Approximate values from a learned model for known or invented materials (not first-principles results)

[ML-r2SCAN+U] (110)-oriented triclinic CaScMnTl4GaO12 surface (space group P1, #1): E_vac − E_VBM = 6.0 eV